Estimated by a model fitted to DFT

compound & space group & system & theory & result \\
\hline
gallium(III) nitride & - & K interstitial complexed with Cd on the Ga site ($\mathrm{K_{i}}$–$\mathrm{Cd_{Ga}}$) & surrogate hybrid DFT (HSE06) & binding energy (E$_F$ = E$_v$ + E$_g$/2, positive if bound) 0.64 eV \\
zinc-blende InP & F-43m & interstitial Co next to interstitial H & estimated hybrid DFT (HSE06) & binding energy (neutral pair from neutral constituents, positive if bound) 1.03 eV \\
4H-silicon carbide & - & Na on the C site complexed with Be on the Si site ($\mathrm{Na_{C}}$–$\mathrm{Be_{Si}}$) & surrogate hybrid DFT (HSE06) & binding energy (($\mathrm{Be_{Si}}$–$\mathrm{Na_{C}}$)$^{1+}$ formed from $\mathrm{Be_{Si}}^{1-}$ + $\mathrm{Na_{C}}^{2+}$, positive if bound) 3.79 eV \\
hafnia & Pca2$_1$, orthorhombic & Si on the O site complexed with In on the Hf site ($\mathrm{Si_{O}}$–$\mathrm{In_{Hf}}$) & ML-estimated hybrid DFT (HSE06) & binding energy (($\mathrm{In_{Hf}}$–$\mathrm{Si_{O}}$)$^{1-}$ formed from $\mathrm{In_{Hf}}^{1-}$ + $\mathrm{Si_{O}}^{0}$, positive if bound) 0.54 eV \\
α-quartz SiO2 & P3221 & vacancy of O next to interstitial H & ML-hybrid DFT (HSE06) & binding energy (($\mathrm{V_{O}}$–$\mathrm{H_{i}}$)$^{3+}$ formed from $\mathrm{V_{O}}^{2+}$ + $\mathrm{H_{i}}^{1+}$, positive if bound) -1.32 eV \\
bixbyite indium(III) oxide & Ia-3, cubic & Y on the In site complexed with Y on the In site ($\mathrm{Y_{In}}$–$\mathrm{Y_{In}}$) & ML-estimated hybrid DFT (HSE06) & binding energy (($\mathrm{Y_{In}}$–$\mathrm{Y_{In}}$)$^{0}$ formed from $\mathrm{Y_{In}}^{0}$ + $\mathrm{Y_{In}}^{0}$, positive if bound) -0.02 eV \\
germanium & - & Si at a substitutional site complexed with O at a substitutional site ($\mathrm{Si_{Ge}}$–$\mathrm{O_{Ge}}$) & ML-predicted hybrid DFT (HSE06) & binding energy (($\mathrm{O_{Ge}}$–$\mathrm{Si_{Ge}}$)$^{0}$ formed from $\mathrm{O_{Ge}}^{0}$ + $\mathrm{Si_{Ge}}^{0}$, positive if bound) 0.48 eV \\
A-type lanthana & - & Cu interstitial complexed with Ca on the La site ($\mathrm{Cu_{i}}$–$\mathrm{Ca_{La}}$) & surrogate hybrid DFT (HSE06) & binding energy (($\mathrm{Ca_{La}}$–$\mathrm{Cu_{i}}$)$^{2-}$ formed from $\mathrm{Ca_{La}}^{1-}$ + $\mathrm{Cu_{i}}^{1-}$, positive if bound) 0.16 eV \\
aluminum nitride & - & Se on the N site complexed with In on the Al site ($\mathrm{Se_{N}}$–$\mathrm{In_{Al}}$) & ML-predicted hybrid DFT (HSE06) & binding energy (($\mathrm{In_{Al}}$–$\mathrm{Se_{N}}$)$^{0}$ formed from $\mathrm{In_{Al}}^{0}$ + $\mathrm{Se_{N}}^{0}$, positive if bound) 0.24 eV \\
bixbyite yttria & - & P on the O site complexed with P on the O site ($\mathrm{P_{O}}$–$\mathrm{P_{O}}$) & ML-estimated hybrid DFT (HSE06) & binding energy (($\mathrm{P_{O}}$–$\mathrm{P_{O}}$)$^{0}$ formed from $\mathrm{P_{O}}^{0}$ + $\mathrm{P_{O}}^{0}$, positive if bound) 2.21 eV \\
theta-aluminum oxide & - & Ni interstitial complexed with the Al vacancy ($\mathrm{Ni_{i}}$–$\mathrm{V_{Al}}$) & ML-estimated hybrid DFT (HSE06) & binding energy (($\mathrm{V_{Al}}$–$\mathrm{Ni_{i}}$)$^{0}$ formed from $\mathrm{V_{Al}}^{2-}$ + $\mathrm{Ni_{i}}^{2+}$, positive if bound) 4.58 eV \\
magnesia & - & C interstitial complexed with Ga on the Mg site ($\mathrm{C_{i}}$–$\mathrm{Ga_{Mg}}$) & ML-hybrid DFT (HSE06) & binding energy (($\mathrm{Ga_{Mg}}$–$\mathrm{C_{i}}$)$^{0}$ formed from $\mathrm{Ga_{Mg}}^{1+}$ + $\mathrm{C_{i}}^{1-}$, positive if bound) 1.19 eV \\
carbon & Fd-3m, cubic & Hf at a substitutional site complexed with Be at a substitutional site ($\mathrm{Hf_{C}}$–$\mathrm{Be_{C}}$) & ML-estimated hybrid DFT (HSE06) & binding energy (neutral pair from neutral constituents, positive if bound) 4.79 eV \\
aluminum arsenide & - & Li interstitial complexed with Ti on the Al site ($\mathrm{Li_{i}}$–$\mathrm{Ti_{Al}}$) & estimated hybrid DFT (HSE06) & binding energy (($\mathrm{Ti_{Al}}$–$\mathrm{Li_{i}}$)$^{1+}$ formed from $\mathrm{Ti_{Al}}^{0}$ + $\mathrm{Li_{i}}^{1+}$, positive if bound) 0.16 eV \\
InGaZnO4 & P2/m & Br on O's site next to Mg on In's site, an ordered alloy & ML-predicted hybrid DFT (HSE06) & binding energy (p-type limit, E$_F$ = E$_v$, positive if bound) 1.18 eV \\
silicon & - & Ni interstitial complexed with the F interstitial ($\mathrm{Ni_{i}}$–$\mathrm{F_{i}}$) & ML-predicted hybrid DFT (HSE06) & binding energy (neutral pair from neutral constituents, positive if bound) 0.21 eV \\
rutile titania & P4$_2$/mnm, tetragonal & Zn on the Ti site complexed with Sn on the Ti site ($\mathrm{Zn_{Ti}}$–$\mathrm{Sn_{Ti}}$) & ML-estimated hybrid DFT (HSE06) & binding energy (neutral pair from neutral constituents, positive if bound) 0.06 eV \\
m-zirconium dioxide & - & Ni interstitial complexed with W on the Zr site ($\mathrm{Ni_{i}}$–$\mathrm{W_{Zr}}$) & ML-hybrid DFT (HSE06) & binding energy (($\mathrm{W_{Zr}}$–$\mathrm{Ni_{i}}$)$^{3+}$ formed from $\mathrm{W_{Zr}}^{2+}$ + $\mathrm{Ni_{i}}^{1+}$, positive if bound) -0.15 eV \\
rutile germania & P4$_2$/mnm, tetragonal & Sr on the Ge site complexed with C on the O site ($\mathrm{Sr_{Ge}}$–$\mathrm{C_{O}}$) & estimated hybrid DFT (HSE06) & binding energy (($\mathrm{C_{O}}$–$\mathrm{Sr_{Ge}}$)$^{1-}$ formed from $\mathrm{C_{O}}^{1+}$ + $\mathrm{Sr_{Ge}}^{2-}$, positive if bound) 1.76 eV \\
zinc telluride & - & Ge on the Zn site complexed with Ag on the Zn site ($\mathrm{Ge_{Zn}}$–$\mathrm{Ag_{Zn}}$) & ML-hybrid DFT (HSE06) & binding energy (p-type limit, E$_F$ = E$_v$, positive if bound) 0.41 eV \\
zinc-blende Si$_{0.5}$Ge$_{0.5}$ & - & Pt on the Ge site complexed with As on the Si site ($\mathrm{Pt_{Ge}}$–$\mathrm{As_{Si}}$), an ordered alloy & surrogate hybrid DFT (HSE06) & binding energy (($\mathrm{As_{Si}}$–$\mathrm{Pt_{Ge}}$)$^{0}$ formed from $\mathrm{As_{Si}}^{1+}$ + $\mathrm{Pt_{Ge}}^{1-}$, positive if bound) 0.71 eV \\
zinc-blende CdTe & F-43m & Ag on Cd's site next to P on Te's site & surrogate hybrid DFT (HSE06) & binding energy (($\mathrm{Ag_{Cd}}$–$\mathrm{P_{Te}}$)$^{2-}$ formed from $\mathrm{Ag_{Cd}}^{1-}$ + $\mathrm{P_{Te}}^{1-}$, positive if bound) -0.32 eV \\
zinc(II) oxide & - & Fe interstitial complexed with Ba on the Zn site ($\mathrm{Fe_{i}}$–$\mathrm{Ba_{Zn}}$) & surrogate hybrid DFT (HSE06) & binding energy (($\mathrm{Ba_{Zn}}$–$\mathrm{Fe_{i}}$)$^{2+}$ formed from $\mathrm{Ba_{Zn}}^{0}$ + $\mathrm{Fe_{i}}^{2+}$, positive if bound) 0.13 eV \\
beta-Si3N4 & P63/m & Se on N's site next to interstitial K & estimated hybrid DFT (HSE06) & binding energy (neutral pair from neutral constituents, positive if bound) 2.54 eV \\